Calculated results with some random noise added

We ran approximate HSE06 on a Ti dopant on a Hf site adjacent to H in an interstitial position in ordered Hf0.5Zr0.5O2 [Pc] (an ordered alloy) and found that its E_CBM - E(+1/+2) is 5.33 eV.
We ran approximate HSE06 on a Ba dopant on a Hf site adjacent to a N dopant on an O site in baddeleyite-type hafnia and found that its E_CBM - E(-1/+2) is 3.34 eV.